| compound | space group | system | theory | work function [eV] |
|---|---|---|---|---|
| Tm2Ga5Os5 | P-3m1 | (11-20) surface | ML-r²SCAN+rVV10 | 4.4 |
| YMgAgAl | P42nm, #102 | (110) slab | ML-DFT-r2SCAN | 3.7 |
| MgHf2Al3 | P63/mmc, #194 | (20-21) slab | ML-DFT-r2SCAN | 4.0 |
| SrCaPt2Ga4 | Pbam | (201) surface | ML-DFT-r2SCAN | 3.4 |